Estimates for ideal, clean interfaces

a tetragonal NbAs(101)/orthorhombic TcP3(100) junction was studied in ML-r2SCAN+rVV10 (remark: this method failed a lab check: work of separation), where its interface separation energy equals 2.24 J m-2.

Within ML-r2SCAN+rVV10, a monoclinic Ba3As14(010)/half-Heusler VFeSb(110) junction is found to have an interface separation energy of 1.92 J m-2.

an orthorhombic SrV2O6(001)/hexagonal MoTe2(0001) junction was studied in ML-r2SCAN+rVV10, where its interface separation energy equals 0.28 J m-2.

Within ML-r2SCAN+rVV10, a spinel ZnAl2S4(110)/cubic TiCoSb(110) junction is found to have an interface separation energy of 1.5 J m-2.

an orthorhombic SrRuO3(010)/fluorite-type RaF2(111) junction was studied in ML-r2SCAN+rVV10 (remark: this method failed a lab check: work of separation), where its interface separation energy equals 1.81 J m-2.

Ti-terminated Ti3AlC2(0001) (312 MAX type) with a Pd(111) overlayer was studied in ML-r2SCAN+rVV10 (remark: this method has passed no lab check, and failed one on pairs that react), where its work of interfacial separation per unit area equals 5.59 J m-2.

a cubic ZrB12(111)/L12 NbRh3(111) junction was studied in ML-r2SCAN+rVV10, where its interface separation energy equals 5.93 J m-2.

Within ML-r2SCAN+rVV10, Fm-3m TiN(100) on Pm-3m SmRh(110) is found to have an interface separation energy of 1.99 J m-2.